{"formula": "orthorhombic BeCl2", "sg": "Ibam, No. 72", "case": "temperature: 300", "xc": "ML-r2SCAN+rVV10", "r2SCAN-BTE orientationally averaged lattice thermal conductivity at 300 K in the isotopically pure limit [W/mK]": 4.6}
{"formula": "Ca4Ge3O10", "sg": "Cmce", "case": "at 300 K", "xc": "ML-r2SCAN+U", "monoisotopic lattice thermal conductivity [W/mK]": 3.10}